Machine-learning estimates, not calculations

When cubic RbAu (100) covered by tetragonal Hf3Ge2 (100) is calculated with surrogate r2SCAN+rVV10 (remark: this method failed a lab check: work of separation), the work of separation is 1.5 J/m².
We ran surrogate r2SCAN+rVV10 on R3m InSe(0001) on P4/nmm PrOI(001) and found that its work of separation is 0.2 J/m².
When cubic Ge (110) covered by cubic Nb3Al2C (110) is calculated with surrogate r2SCAN+rVV10 (remark: this method failed a lab check: work of separation), the work of separation is 2.7 J/m².
When P63/mmc MnSb(10-10) on Pm-3m YAg(100) is calculated with surrogate r2SCAN+rVV10, the work of separation is 2.3 J/m².
When half-Heusler VFeSb (110) covered by monoclinic TiS3 (001) is calculated with surrogate r2SCAN+rVV10, the work of separation is 2.1 J/m².
When Fm-3m Co2FeGa(111) on C2/m TaAs2(20-1) is calculated with surrogate r2SCAN+rVV10, the work of separation is 3.2 J/m².
When hexagonal BaAgP (10-12) covered by rhombohedral GeTe (11-20) is calculated with surrogate r2SCAN+rVV10, the work of separation is 1.1 J/m².
We ran surrogate r2SCAN+rVV10 on L12 ScRh3 (110) covered by cubic LaNi2 (100) and found that its work of separation is 3.7 J/m².
We ran surrogate r2SCAN+rVV10 on Pm-3m TmIn3(111) on P-6m2 TaN(10-11) and found that its work of separation is 3.1 J/m².
When cubic CsBr (110) covered by β-Mg2V2O7 (001) is calculated with surrogate r2SCAN+rVV10, the work of separation is 0.3 J/m².
When δ-Ni2Si (001) covered by hexagonal HfB2 (10-11) is calculated with surrogate r2SCAN+rVV10, the work of separation is 4.1 J/m².
We ran surrogate r2SCAN+rVV10 on tetragonal Ti3Ge (110) covered by rhombohedral PtTe (0001) and found that its work of separation is 1.7 J/m².
When fcc Co (110) covered by orthorhombic YGe (010) is calculated with surrogate r2SCAN+rVV10, the work of separation is 3 J/m².
We ran surrogate r2SCAN+rVV10 on half-Heusler LiAlSi (110) covered by cubic ZnSe (100) and found that its work of separation is 0.9 J/m².
When rhombohedral RbErS2 (0001) covered by tetragonal TaAs (101) is calculated with surrogate r2SCAN+rVV10 (remark: this method failed a lab check: work of separation), the work of separation is 0.3 J/m².
When TiO2 (101) [I41/amd] covered by tetragonal CuAu (110) is calculated with surrogate r2SCAN+rVV10 (remark: this method failed a lab check: work of separation), the work of separation is 0.8 J/m².